Output of a DFT surrogate for materials that may not exist:

ML-r2SCAN+rVV10 gives Si10H8Br2Fe in P21, monoclinic a me* of 1.78 m₀.

ML-r2SCAN+rVV10 gives C12H4Al2F2Cl4 in C2/c, monoclinic a me* of 4.0 m₀.

ML-r2SCAN+rVV10 predicts that CsRbNa2S2 in P-4, tetragonal has a me* of 0.32 m₀.

ML-r2SCAN, without spin-orbit coupling, over all directions gives Cd3Br2 in Fddd a me* of 0.267 m₀.

ML-r²SCAN gives NaAg(BF4)2 in P-3m1, trigonal a me* of 0.75 m₀.

ML-r2SCAN+rVV10 gives In2SeS5 in P1, triclinic a me* of 1.11 m₀.

ML-r2SCAN+U predicts that NiCrAlO4 in Imma, orthorhombic has a me* of 2.55 m₀.

ML-r²SCAN gives ScBiAl2O6 in Fdd2, orthorhombic a me* of 0.77 m₀.

ML-r²SCAN predicts that Sr5As2O2 in Ima2 has a me* of 0.268 m₀.

ML-r²SCAN gives GaSnF5 in Immm, orthorhombic a me* of 0.73 m₀.

ML-r2SCAN+rVV10 predicts that Sr2Ca4Zn3Sb3As3 in R-3m has a me* of 0.37 m₀.

ML-r2SCAN+rVV10 gives Y4N2Te2Se in C2/m a me* of 0.74 m₀.

ML-r²SCAN gives TiZnBi2P2O11 in R-3, rhombohedral a me* of 6.8 m₀.

ML-r²SCAN gives SnHf3O8 in P-4m2, tetragonal a me* of 0.61 m₀.

ML-r2SCAN+U+rVV10 gives Mg2CaI6 in P-31m, trigonal a me* of 0.73 m₀.

ML-r²SCAN gives LaWO4Cl in Pnma, orthorhombic a me* of 2.50 m₀.